{"formula": "PbGeO3/NaSbO3 on GdScO3(001)", "xc": "an ML model of a dielectric-dependent hybrid with spin–orbit coupling", "remark": "this method failed a lab check", "VBM of PbGeO3 relative to NaSbO3 [eV]": 1.51}